Estimates, from a fitted model

Columns: ML-estimated heat of formation [eV/atom]; ML-estimated Debye temperature θ_D [K]; ML-estimated volume per atom [Å³]; ML-estimated thermal conductivity λ [W/(m K)]; ML-estimated bulk modulus B [GPa]
GeTiO4, -2.60 675 10.1 4.97 215
TiCdS3, -1.14 280 20 1.16 71
CsSbBr3Cl, -1.23 119 37 0.295 10.8
V2Al0.5Ru0.5C, -0.49 580 11.7 22.1 201
Lu5Sn3, -0.75 232 26 4.63 72
LaAg3, -0.21 178 22 22.4 65
In2Pd, -0.48 224 21 95 92
NaMnClO, -2.00 327 16.8 2.63 47.7